{"compound": "VSn2–AlGaN2 (0001) interface", "method": "ML-r²SCAN with HSE06 band edges", "remark": "this method failed a lab check", "electron injection barrier [eV]": 1.14}
{"compound": "InP/ZnTe0.5625S0.4375 heterojunction, pseudomorphic on Al0.375Ga0.625As(110)", "method": "ML-HSE06 + SOC", "remark": "this method failed a lab check", "Ev(InP) - Ev(ZnS0.4375Te0.5625) [eV]": 0.09}
{"compound": "Mg4V2O9", "space_group": "P-3c1, #165", "method": "ML-DFT (r2SCAN)", "isotropic average of the lattice thermal conductivity tensor at 300 K without isotopic disorder (phonon Boltzmann equation, r2SCAN meta-GGA) [W/m·K]": 5.1}
{"compound": "Y2InSi3", "space_group": "Cmmm, #65", "method": "ML-r²SCAN+rVV10", "shear modulus μ [GPa]": 45.3}
{"compound": "Ni host with Ru solute at T = 400 K", "method": "ML-DFT (r2SCAN)", "GB segregation free energy [eV]": -0.23}
{"compound": "a-S-Ga (22 at.% Ga, balance S)", "method": "ML-r²SCAN+rVV10", "remark": "a learned potential made the glass", "formation energy E_f [eV/atom]": -0.27}
{"compound": "BaNiGa", "space_group": "P213, #198", "system": "(201) face", "method": "ML-DFT (r2SCAN)", "E_vac − EF [eV]": 2.81}
{"compound": "P6/mmm NbAu2(11-20) on Cmcm BaZnOS(010)", "method": "ML-r²SCAN+rVV10", "remark": "this method failed a lab check", "ideal work of separation (W_sep) [J/m^2]": 1.21}
{"compound": "β-Ga1.25Al0.75O3/β-Ga0.5Al1.5O3 heterojunction, pseudomorphic on β-Al0.5In0.25Ga1.25O3(001)", "method": "an ML model of a dielectric-dependent hybrid + SOC", "remark": "this method failed a lab check", "Ec(β-Al1.5Ga0.5O3) - Ec(β-Al0.75Ga1.25O3) [eV]": 0.63}
{"compound": "Mg2CuGeAs8Pt5", "space_group": "C2/c, #15", "method": "ML-DFT (r2SCAN)", "Drude plasma energy ħΩ_p [eV]": 2.61}
{"compound": "LaAc3Be4O10", "space_group": "P1, #1", "method": "ML-DFT (r2SCAN)", "static relative permittivity": 28.8}
{"compound": "Ca2WPuO6", "space_group": "P21/c, #14", "method": "ML-r²SCAN+U", "hole effective mass [mₑ]": 4.0}
{"compound": "Sr3Zn4Cu2GeO10", "space_group": "Imm2, #44", "system": "(010) face", "method": "an ML model of the study of adsorption in HSE06+D4 (starting from r²SCAN's structures)", "ΔE_ads(CO) at the HSE06-D4 level [eV]": -0.90}
{"compound": "a-Te-As-Se (36 at.% As and 19 at.% Se, balance Te)", "method": "ML-r²SCAN+rVV10", "remark": "a learned potential made the glass", "mass density (ρ) [g/cm3]": 5.16}
{"compound": "film of Zr (0001) on Li2SiO3 (100) (lithium metasilicate type)", "method": "ML-r²SCAN+rVV10 with HSE06 band edges", "electron injection barrier [eV]": 1.90}
{"compound": "Sr2DyNbO6", "space_group": "P21/c", "system": "Mg on Dy's site", "method": "ML-r²SCAN with HSE06 band edges", "remark": "further charges may be stable; 4f levels left out", "transition level ε(0/-) measured from the VBM [eV]": 1.07}